Machine-learning estimates, not calculations

CsCl-type PrCd(100)/trigonal Ho2O2Se(01-11) interface / ML-r2SCAN+rVV10 (remark: this method failed a lab check: work of separation) / work of separation per unit area: 1.83 J/m2
Im-3m Nb(110) on R-3m RbTbSe2(10-14) / ML-r2SCAN+rVV10 (remark: this method failed a lab check: work of separation) / work of separation per unit area: 1.28 J/m2
CsCl-type YbIn(110)/hexagonal Ho(0001) interface / ML-r2SCAN+rVV10 / work of separation per unit area: 2.15 J/m2
hexagonal TaSi2(10-11)/tetragonal NiF2(100) interface / ML-r2SCAN+rVV10 (remark: this method failed a lab check: work of separation) / work of separation per unit area: 0.91 J/m2
cubic YMg(110)/cubic HfRu(100) interface / ML-r2SCAN+rVV10 / work of separation per unit area: 4.52 J/m2
rhombohedral Ni3C(01-12)/tetragonal Sn(101) interface / ML-r2SCAN+rVV10 / work of separation per unit area: 3.17 J/m2
orthorhombic PbBr2(001)/rhombohedral Sr2NI(11-20) interface / ML-r2SCAN+rVV10 / work of separation per unit area: 0.51 J/m2
monoclinic Pd7Se2(001)/tetragonal ZnF2(100) interface / ML-r2SCAN+rVV10 (remark: this method failed a lab check: work of separation) / work of separation per unit area: 0.5 J/m2
Fe(110) on Mo5Si3(101) (W5Si3 structure) / ML-r2SCAN+rVV10 (remark: this method has passed no lab check, and failed one on pairs that react) / interface separation energy: 4.32 J/m2
orthorhombic CuTe(001)/hexagonal GaS(0001) interface / ML-r2SCAN+rVV10 (remark: this method failed a lab check: work of separation) / work of separation per unit area: 0.27 J/m2
tetragonal CrO2(110)/trigonal HfS2(0001) interface / ML-r2SCAN+rVV10 (remark: this method failed a lab check: work of separation) / work of separation per unit area: 0.51 J/m2
hexagonal Hf5Si3(10-10)/orthorhombic LaInO3(100) interface / ML-r2SCAN+rVV10 (remark: this method failed a lab check: work of separation) / work of separation per unit area: 3.49 J/m2
Ti(0001) on B-ended HfB2(0001) (aluminium diboride structure) / ML-r2SCAN+rVV10 (remark: this method has passed no lab check, and failed one on pairs that react) / interface separation energy: 6.85 J/m2
tetragonal Ag2BaGeS4(110)/monoclinic TaON(100) interface / ML-r2SCAN+rVV10 / work of separation per unit area: 0.69 J/m2
hexagonal Ru(10-10)/fcc Ag(111) interface / ML-r2SCAN+rVV10 / work of separation per unit area: 3.07 J/m2
Co(0001)/ζ-Fe2N-type V2C(111) interface / ML-r2SCAN+rVV10 (remark: this method has passed no lab check, and failed one on pairs that react) / interface separation energy: 3.9 J/m2